# Approximate values from a learned model for real and hypothetical materials (not calculations)

C12H20O2 (P21), (001) surface
functional: ML-r2SCAN+rVV10
ionization energy: 5.2 eV

Zr3La on amorphous Al2O3
functional: ML-r²SCAN
remark: a learned potential made the glass; this method failed a lab check
Φ_m,eff: 3.5 eV

tetragonal Rb2BrF (P4/nmm, No. 129)
functional: ML-r2SCAN+rVV10
m_h*: 5 mₑ

Mg3AgGa (C2/m), (001) surface
functional: ML-r²SCAN
WF: 3.8 eV

monoclinic Rb2Bi2(SeO3)3F2 (Cm, No. 8), lead dopant on a bismuth site (Pb_Bi), in the growth regime where the defect forms most readily
functional: ML-r2SCAN with HSE06 band edges
remark: further charges may be stable
formation energy for E_F in the middle of the band gap: -0.4 eV

bcc tantalum metal, isolated Nb solute atom
functional: ML-r²SCAN
solution energy E_sol (elemental solute reference): 0.1 eV

orthorhombic KNaSe2F10 (Pnma, No. 62)
functional: ML-r²SCAN
formation enthalpy: -2.2 eV per atom

AuLaRh2Al (Imm2)
functional: ML-r²SCAN
elastic shear modulus: 34 GPa